A fitted model's guesses for materials that may not exist

Compound & Symmetry & Case & Method & Remark & Result \\
\hline
amorphous Ge95Y5 oxynitride with 20% N & - & - & ML-HSE06 & a learned potential made the glass & predicted Eg including tail states 3.64 eV \\
(110) cubic MnPd2Cu surface & Fm-3m, No. 225 & - & ML-r²SCAN & - & specific surface energy 1.63 J m-2 \\
LaOF & P4/nmm & In on La's site & ML-r²SCAN with HSE06 band edges & further charges may be stable & (+/0) level relative to the valence band maximum 1.06 eV \\
glassy 84.1In2O3–13.1SnO2–2.8Al2O3 (mol%) & - & - & ML-r²SCAN & a learned potential made the glass & static relative permittivity εr 15.9 \\
(010) orthorhombic LaPdSi2 surface & Cmcm, No. 63 & - & ML-r²SCAN & - & workfunction 4.50 eV \\
Y5O2NSe4 & C2/m & Se vacancy & ML-r²SCAN with HSE06 band edges & further charges may be stable & (+/0) level relative to the valence band maximum 2.29 eV \\
MgO2 & Pna21 & (100) surface, from the bulk band edges & ML-HSE06 & - & ionisation energy 6.87 eV \\
Tl4SnTe5 & I-4 & neutral Tl vacancy, Tl-rich & ML-r²SCAN+rVV10 & - & formation energy E_f 0.94 eV \\